| compound | symmetry | case | theory | remark | result |
|---|---|---|---|---|---|
| CdS0.125Se0.875/MgS0.25Se0.4375Te0.3125 on ZnTe(001) | - | - | ML-HSE06+SOC | this method failed a lab check | conduction-band edge of the second layer above that of the first layer 1.36 eV |
| Ir5ZnGa4 | P4/mmm | - | ML-DFT-r2SCAN | - | predicted band gap 0.00 eV |
| hexagonal GeNb₂Ni₃ | P6₃/mmc | neutral point defect V(Nb), niobium chemical potential at its upper limit | ML-DFT-r2SCAN | - | energy of formation 2.17 eV |
| orthorhombic Ba₂Ca₂O₁₀Sn₃ | Cmce | - | ML-r²SCAN+rVV10 | - | heat of formation -2.61 eV per atom |
| amorphous HfZn (atomic ratio Hf:Zn = 78:22) | - | - | ML-DFT-r2SCAN | a learned potential made the glass | energy of formation ΔEf 0.02 eV per atom |
| Ba(110)/MgGa₂O₄(001) | - | - | ML-r²SCAN+rVV10 | this method failed a lab check | work of separation 1.05 J m⁻² |
| triclinic GaGeMg₂Y₁₂ | P1 | - | ML-DFT-r2SCAN | - | intraband plasma frequency 1.16 eV |
| Im-3m V(100) on Pm-3m ZrRh3(110), fit 3 | - | - | ML-r²SCAN+rVV10 | this method failed a lab check | work of separation 5.78 J m⁻² |
| R-3m B₁₃C₂(0001) on top of F-43m CdTe(110) | - | - | ML-r²SCAN+rVV10 with HSE06 band edges | this method failed a lab check | n-type Schottky barrier height 0.13 eV |
| monoclinic Al₃LaS₇Sn | P2₁/c | - | ML-DFT-HSE06 | - | predicted band gap 3.37 eV |
| I4/mmm Bi₂O₂Se(101) on R-3c AlF₃(01-12) | - | - | ML-r²SCAN+rVV10 with HSE06 band edges | - | valence-band edge of the film above that of the substrate 7.04 eV |
| monoclinic Br₃ClGa₄H₄Pu₄ | Pm | - | ML-DFT-HSE06 | - | predicted band gap 0.14 eV |